Rough figures, taken from calculations and perturbed at random.

In approximate r2SCAN+rVV10 with HSE06 band edges, the E_v(bottom layer) - E_v(top layer) associated with PtSSe on MoTe2 (remark: this method failed a lab check: barrier for holes) is about 0.6 eV.
The E_v(bottom layer) - E_v(top layer) that approximate r2SCAN+rVV10 with HSE06 band edges assigns to a BiOCl/Bi2Te3 heterobilayer (remark: this method failed a lab check: barrier for holes) is about 3.0 eV.
The table lists the approximate r2SCAN+rVV10 with HSE06 band edges E_v(bottom layer) - E_v(top layer) for MoSe2 on GaS (remark: this method failed a lab check: barrier for holes) as -1.1 eV.
For a BiITe/ZrSSe heterobilayer (remark: this method failed a lab check: barrier for holes), the approximate r2SCAN+rVV10 with HSE06 band edges E_v(bottom layer) - E_v(top layer) is about -0.1 eV.
Going by approximate r2SCAN+rVV10 with HSE06 band edges, the E_v(bottom layer) - E_v(top layer) for a HfS2/MgAl2S4 heterobilayer (remark: this method failed a lab check: barrier for holes) should be about 0.87 eV.
Result for a PbI2/arsenene heterobilayer (remark: this method failed a lab check: barrier for holes), approximate r2SCAN+rVV10 with HSE06 band edges level, E_v(bottom layer) - E_v(top layer): 0.77 eV.
The approximate r2SCAN+rVV10 with HSE06 band edges E_v(bottom layer) - E_v(top layer) for a SnS2/W0.75Mo0.25Te2 heterobilayer (remark: unreliable, as it has next to no gap; this method failed a lab check: barrier for holes) is about 2.5 eV.
For a PtSTe/WSi2N4 heterobilayer (remark: this method failed a lab check: barrier for holes), we find the approximate r2SCAN+rVV10 with HSE06 band edges E_v(bottom layer) - E_v(top layer) to be -0.9 eV.
For reference, the approximate r2SCAN+rVV10 with HSE06 band edges E_v(bottom layer) - E_v(top layer) for a GeBi2Te4/ZnPS3 heterobilayer (remark: this method failed a lab check: barrier for holes) is -1.06 eV.
If approximate r2SCAN+rVV10 with HSE06 band edges is used for a MoSSe/MoS2 heterobilayer (remark: this method failed a lab check: barrier for holes), the resulting E_v(bottom layer) - E_v(top layer) is -0.4 eV.
